Machine-learning estimates, not calculations

Calculations on interstitial Nb diffusion in zircon-type HfSiO4 (q=+5) with ML-estimated HSE yield a migration barrier of 1.29 eV.
Calculations on a pair made of a Sn-for-Al substitution and an As-for-O substitution in alpha-Al2O3 (space group R-3c, #167) with ML-estimated HSE (remark: shallow levels aren't counted) yield a transition level below conduction band (+3/+2) of 6.84 eV.
Calculations on a pair made of a Na-for-Zr substitution and a Ga-for-O substitution in monoclinic ZrO2 with estimated HSE (remark: shallow levels aren't counted) yield a transition level above valence band (-4/-5) of 4.89 eV.
With ML-HSE, we obtain for a pair made of a W-for-Mo substitution and a Li-for-Mo substitution in 2H-MoS2 a binding energy (positive if they attract) (Li_Mo(0) + W_Mo(0) → Li_Mo–W_Mo(0)) of 0.05 eV.
With ML-estimated HSE, we obtain for a pair made of a Fe-for-Ga substitution and an Al-for-Ga substitution in monoclinic Ga2O3 a binding energy (positive if they attract) (between neutral defects) of 0 eV.
Calculations on a pair made of a P-for-Ge substitution and a Nb-for-Ge substitution in quartz-type GeO2 with surrogate HSE yield a binding energy (positive if they attract) (Nb_Ge(0) + P_Ge(+1) + e⁻ → Nb_Ge–P_Ge(0)) of 1.22 eV.
Calculations on Li on In's site next to Y on In's site in zinc-blende InP (space group F-43m) with ML-HSE yield a binding energy (positive if they attract) (Li_In(-2) + Y_In(0) → Li_In–Y_In(-2)) of 0.04 eV.
With surrogate HSE, we obtain for a pair made of substitutional Si and substitutional N in cubic diamond (C) (remark: shallow levels aren't counted) a transition level above valence band (+1/0) of 3.58 eV.